Properties predicted by machine learning for possibly hypothetical materials (not first-principles results)

With ML-r²SCAN, we obtain for Nb₃Ga₂Ag₁₅SnAu (I222, No. 23) a volume of 18 Å³/atom.